Machine-learning estimates, not calculations

| Compound | Theory | Remark | Work of separation [J/m²] |
|---|---|---|---|
| AgI(100) on TeO$_{2}$(101) | surrogate r2SCAN+rVV10 | - | 0.4 |
| RuAl(110) on N-ended TaN(10−12) (tungsten carbide structure) | surrogate r2SCAN+rVV10 | this method has passed no lab check, and failed one on pairs that react | 2.8 |
| NaF(100) on NaRhO$_{2}$(10-14) | surrogate r2SCAN+rVV10 | - | 1.3 |
| RhSi(110) on ScGe$_{2}$(010) | surrogate r2SCAN+rVV10 | - | 2.5 |
| monoclinic MoO$_{2}$(010) on Ni(111) | surrogate r2SCAN+rVV10 | - | 1.8 |
| ZrNi$_{3}$(0001) on Ta$_{5}$N$_{6}$(0001) | surrogate r2SCAN+rVV10 | - | 3.6 |
| Fm-3m TiN(100) on P4/nmm BaHI(001) | surrogate r2SCAN+rVV10 | this method failed a lab check: work of separation | 0.3 |
| Li(110) on AlSb(110) | surrogate r2SCAN+rVV10 | this method failed a lab check: work of separation | 1.3 |
| Ti$_{5}$Si$_{4}$(001) on V$_{3}$Sn(100) | surrogate r2SCAN+rVV10 | - | 4.4 |
| TiO$_{2}$(101) [I4$_{1}$/amd] on hexagonal GaN(11-20) | surrogate r2SCAN+rVV10 | - | 0.9 |
| Pd$_{2}$Si(11-21) on NbSb$_{2}$(10-1) | surrogate r2SCAN+rVV10 | - | 1.6 |
| SrRuO$_{3}$(010) on NbRu(101) | surrogate r2SCAN+rVV10 | - | 4.7 |
| Co$_{2}$Si(001) on GaAsO$_{4}$(01-12) | surrogate r2SCAN+rVV10 | this method failed a lab check: work of separation | 1.4 |
| AgMg(110)/wolframite-structured InTaO$_{4}$(010) | surrogate r2SCAN+rVV10 | this method failed a lab check: a work of adhesion's change between two substrates | 1.8 |
| Ni$_{2}$Si(100) on Sm(0001) | surrogate r2SCAN+rVV10 | - | 3.4 |
| AlO$_{2}$H(100) on BaHCl(001) | surrogate r2SCAN+rVV10 | - | 0.5 |